Machine-learning estimates, not calculations

estimated r2SCAN predicts that mobile interstitial Sn in the +2 charge state in Al2O3 (C2/m) (θ-phase) has a migration enthalpy of 1.21 eV.
ML-estimated r²SCAN gives interstitial vanadium diffusion in rutile germanium(IV) oxide (P4$_{2}$/mnm, tetragonal) (q = 0) a migration barrier of 0.96 eV.
estimated HSE06 predicts that Ga atom at an interstitial site [+1] in SiO2 (α-quartz) has a kinetic barrier to long-range diffusion of 0.23 eV.
ML-HSE06 predicts that As migration by the vacancy mechanism in ZnSe (F-43m) (zinc-blende, on Se's site, paired with a vacancy of Se, charge -1) has an energy barrier for diffusion (excluding formation) of 2.41 eV.
ML-r2SCAN predicts that interstitial cobalt diffusion in Y3Al5O12 (Ia-3d) (garnet, charge +1) has a diffusion barrier of 0.74 eV.
ML-estimated HSE06 predicts that Zr_int in charge state +4 in wurtzite GaN has a migration barrier of 1.74 eV.
ML-r2SCAN gives interstitial I diffusion in SnO2 (P42/mnm) (rutile, charge -1) an energy barrier for diffusion (excluding formation) of 0.55 eV.
ML-estimated r2SCAN gives interstitial Lu in the +1 charge state in HfO2 (Pca21) (polar orthorhombic) a long-range migration barrier of 2.23 eV.
ML-estimated r2SCAN gives W_Si–V_Si pair, q = -2 in Si (Fd-3m) (diamond-cubic) a rate-limiting migration barrier of 1.99 eV.
ML-predicted r2SCAN predicts that Cu(N) diffusing via V(N) in ZrN (rock-salt) has a hopping barrier for long-range diffusion of 4.15 eV.
ML-estimated r2SCAN predicts that the +1 state of mobile interstitial Ta in Ga2O3 (C2/m) (β-phase) has a migration energy of 1.31 eV.
ML-estimated r2SCAN predicts that Cr_int in charge state 0 in β-Si3N4 has an activation energy for migration of 0.42 eV.